Calculated results with some random noise added

SiC (P63mc), interstitial Cl with charge -1, 4H | approximate r2SCAN | long-range migration barrier (within the (0 0 1) plane): 1.36 eV